Approximate values from a learned model for materials that may not exist (not calculations):

* Pm-3m ScPt3(100) on P-43m Cu3TaSe4(110): ML-r2SCAN+rVV10 with HSE06 band edges (remark: this method failed a lab check) electron barrier 1.16 eV
* tetragonal Nb$_2$TaO$_6$ (#136): ML-r2SCAN shear modulus 104 GPa
* As$_{0.57}$Lu$_{0.23}$Te$_{0.15}$Sb$_{0.05}$ glass: ML-r2SCAN+rVV10 (remark: a learned potential made the glass) density 6.93 g/cm³
* orthorhombic PtCuCo (#63): ML-r2SCAN shear modulus 76 GPa